# Output of a DFT surrogate for materials that may not exist

ML-r2SCAN+rVV10 predicts that Co6Si3NiIr2 in R3m has a bulk modulus of 245 GPa.
ML-r²SCAN gives Mn5Lu2S8 in I4/mmm a bulk modulus of 72 GPa.
ML-r2SCAN+rVV10 predicts that Y3Al4InHg8Se20 in Pnnm (at T = 300 K) has an isotopically pure lattice thermal conductivity of 0.4 W/(m K).
ML-GGA-PBEsol gives VOs in Cmcm a formation energy of -0.3 eV/atom.
ML-r2SCAN+U gives BaLaTaVO6 in Cm an estimated band gap of 1.3 eV.
ML-r2SCAN+rVV10 predicts that BaF2(110)/CdAs2(110) (remark: this method failed a lab check) has a work of separation of 0.5 J/m².
ML-HSE06 predicts that Ba2TiO4 (011) in Pnma (from the bulk band edges) has an ionization potential of 5.6 eV.
ML-r2SCAN with hybrid band edges gives amorphous Hf0.6Sc0.4O1.2 on 4H-SiC (remark: a learned potential made the glass; this method failed a lab check) an electron barrier of 0.4 eV.
ML-r2SCAN+rVV10 predicts that P63/mmc MoS2(0001) on P42/mnm GeO2(100) (remark: this method failed a lab check) has a work of separation of 0.3 J/m².
ML-r²SCAN predicts that C2H10GaN (310) in C2/c has an ionization potential of 6.6 eV.
ML-HSE06 + spin-orbit coupling predicts that GaAs0.375Sb0.625/Hg0.1875Cd0.1875Mg0.625S0.9375Te0.0625 on GaSb(001) (remark: this method failed a lab check) has an electron barrier from the first layer into the second of 0.1 eV.
ML-r2SCAN+U predicts that Mg5Co2Sc2O12 in C2 has a formation energy of -2.6 eV/atom.
ML-HSE06 gives (SrO)0.48(SiO2)0.351(Al2O3)0.099(Sc2O3)0.07 glass (remark: a learned potential made the glass) an estimated gap with tail states of 5.3 eV.
ML-r²SCAN gives EuScGe2O7 in C2 a static dielectric constant of 12.
ML-r²SCAN gives La3ZnGe (01-1) in P-1 a work function of 2.8 eV.
ML-r²SCAN gives KHf3VSn4S12 in P-3m1 a resistivity at 300 K of 141 μΩ cm.
ML-r2SCAN+U predicts that BaGd2NiO5 (010) in Immm has a surface energy of 1.0 J/m2.
ML-HSE06 on a learned potential's paths predicts that Al migration by the interstitial mechanism in Al2AsP in Pmc21 (charge: 2, path: the easiest) has a migration barrier of 1.0 eV.
ML-LDA gives LuWC2 (10-14) in R-3m a surface energy of 1.5 J/m2.
ML-r2SCAN+rVV10 with HSE06 band edges predicts that a ZnAl2O4(100)/cubic CdS(100) junction has a valence offset (film less substrate) of -1.7 eV.
ML-r²SCAN gives Na2TiSeS2 (100) in Cmc21 an ionization potential of 5.3 eV.
ML-r²SCAN gives Y3Au4In7 in C2/m a plasma frequency of 3.6 eV.
ML-r²SCAN gives La8Cu9Ge20Au3 (12-30) in P-6 a work function of 4.0 eV.
ML-r2SCAN+rVV10 with HSE06 band edges gives a TiN(001) coating on InTaO4(010) an electron barrier of 1.1 eV.
ML-r2SCAN+rVV10 predicts that Cu(100)/Mo2C(111) (remark: this method failed a lab check) has a work of separation of 3.5 J/m².
ML-r2SCAN+U gives Mn2VO6 in P42/mnm a shear modulus of 127 GPa.
ML-r²SCAN gives Ho2GeTe (100) in I41/amd a work function of 3.9 eV.
an ML model of a learned potential predicts that Ge54Se46 glass (at.%) has a density of 4.7 g/cm³.
ML-r²SCAN gives Ga37B10C49H4 glass (at.%, 2.698 g/cc) (remark: a learned potential made the glass) a static dielectric constant of 14.
ML-r2SCAN+rVV10 predicts that amorphous Zr64N13H23 at 2.361 g/cm³ (remark: a learned potential made the glass) has a Young's modulus of 116 GPa.
ML-r2SCAN+rVV10 predicts that Zn35In35Te30 glass (at.%) (remark: a learned potential made the glass) has a formation energy of -0.2 eV/atom.
ML-r²SCAN gives C14 Laves phase Mo2Ni3Si a plasma frequency of 2.7 eV.